# Approximate values from a learned model for known or invented materials

Formula; Symmetry; Functional; Result
ZnTi(SO4)3; R3c; ML-DFT-HSE06; predicted least direct gap with spin-orbit coupling 4.1 eV
Ag2SrSi4O10; P-1; ML-r2SCAN+U; elastic constant (C66) 27 GPa